Surrogate-model predictions

ML-predicted HSE06 hybrid DFT gives a substitutional silver impurity next to a substitutional tin impurity (Ag(Si)–Sn(Si)) in silicon a binding energy of the complex for neutral pair from neutral constituents (isolated defects minus complex) of 0.29 eV.
surrogate HSE06 hybrid DFT predicts that an aluminum-on-hafnium substitution next to a phosphorus-on-hafnium substitution (Al(Hf)–P(Hf)) in monoclinic hafnium oxide (space group P2_1/c) has a binding energy of the complex for Fermi level at the host's own trapped hole's level (isolated defects minus complex) of 0.68 eV.
surrogate HSE06 hybrid DFT gives a phosphorus-on-oxygen substitution next to a missing lanthanum atom (P(O)–v(La)) in rhombohedral lanthanum aluminate a binding energy of the complex for P(O)^{+5} + v(La)^{-3} -> (P(O)-v(La))^{+2} (isolated defects minus complex) of 4.6 eV.
surrogate HSE06 hybrid DFT predicts that P on O's site next to Ta on Al's site in theta-Al2O3 (space group C2/m) has a binding energy of the complex for P(O)^{-1} + Ta(Al)^{0} -> (P(O)-Ta(Al))^{-1} (isolated defects minus complex) of 0.78 eV.
estimated HSE06 hybrid DFT predicts that a beryllium-on-silicon substitution next to a scandium-on-carbon substitution (Be(Si)–Sc(C)) in 3C-silicon carbide (space group F-43m) has a binding energy of the complex for Fermi level at the valence band maximum (isolated defects minus complex) of 3.22 eV.
ML-HSE06 hybrid DFT predicts that P on Al's site next to interstitial Li in zinc-blende AlAs (space group F-43m) has a binding energy of the complex for P(Al)^{0} + Li(i)^{+1} -> (P(Al)-Li(i))^{+1} (isolated defects minus complex) of 0.43 eV.
ML-estimated HSE06 hybrid DFT predicts that Hf on In's site next to a vacancy of O in bixbyite In2O3 (space group Ia-3) has a binding energy of the complex for Hf(In)^{+1} + v(O)^{+2} -> (Hf(In)-v(O))^{+3} (isolated defects minus complex) of -0.94 eV.
ML-estimated HSE06 hybrid DFT predicts that interstitial sodium next to an oxygen interstitial (Na(i)–O(i)) in α-quartz silica (space group P3_221) has a binding energy of the complex for Na(i)^{+1} + O(i)^{-1} -> (Na(i)-O(i))^{0} (isolated defects minus complex) of 1.59 eV.
estimated HSE06 hybrid DFT gives B on Mg's site next to S on O's site in MgO (space group Fm-3m) a binding energy of the complex for Fermi level at the valence band maximum (isolated defects minus complex) of 2.13 eV.
ML-estimated HSE06 hybrid DFT predicts that a missing gallium atom next to interstitial carbon (v(Ga)–C(i)) in gallium phosphide has a binding energy of the complex for v(Ga)^{-3} + C(i)^{0} -> (v(Ga)-C(i))^{-3} (isolated defects minus complex) of 1.4 eV.
estimated HSE06 hybrid DFT gives an arsenic-on-zinc substitution next to a potassium-on-gallium substitution (As(Zn)–K(Ga)) in IGZO (space group P2/m) (ordered arrangement of the alloy atoms) a binding energy of the complex for Fermi level at the valence band maximum (isolated defects minus complex) of -0.13 eV.
ML-estimated HSE06 hybrid DFT gives a silicon-on-tin substitution next to an yttrium-on-tin substitution (Si(Sn)–Y(Sn)) in rutile tin dioxide (space group P4_2/mnm) a binding energy of the complex for Fermi level in the middle of the gap (isolated defects minus complex) of 0.36 eV.